Estimated by a model fitted to DFT

According to surrogate r²SCAN+rVV10, ScRh3(110) grown on SrH2(100) (remark: this method failed a lab check: work of separation) has a work of separation of 2.15 J/m².

According to surrogate r²SCAN+rVV10, TiAl3(001) grown on LiRhO2(10-14) (remark: this method failed a lab check: work of separation) has a work of separation of 3.2 J/m².

According to surrogate r²SCAN+rVV10, Pm-3m LaZn(110) on Fdd2 Y3Ge5(001) has a work of separation of 2 J/m².

According to surrogate r²SCAN+rVV10, Nb(111) grown on ZrRu(111) has a work of separation of 6.2 J/m².

At the surrogate r²SCAN+rVV10 level, HoTl(111) grown on 4H SiC(0001)A (remark: this method failed a lab check: work of separation) shows a work of separation of 3.74 J/m².

According to surrogate r²SCAN+rVV10, Ga4GeO8(201) grown on NiSi3P4(100) has a work of separation of 0.92 J/m².

At the surrogate r²SCAN+rVV10 level, LiPb(10-11) grown on CaCN2(01-12) (remark: this method failed a lab check: work of separation) shows a work of separation of 0.87 J/m².

At the surrogate r²SCAN+rVV10 level, Mo5Si3(110) grown on Pd(110) shows a work of separation of 4.89 J/m².

At the surrogate r²SCAN+rVV10 level, Lu2Ti2O7(100) grown on K2SnCl6(100) shows a work of separation of 0.76 J/m².

According to surrogate r²SCAN+rVV10, NdPt2(110) grown on Nb4O5(100) has a work of separation of 3.42 J/m².

According to surrogate r²SCAN+rVV10, Sb2Te(0001) grown on YGa2(11-20) has a work of separation of 0.95 J/m².

According to surrogate r²SCAN+rVV10, TiRu(110) grown on VB2(10-12) has a work of separation of 4.48 J/m².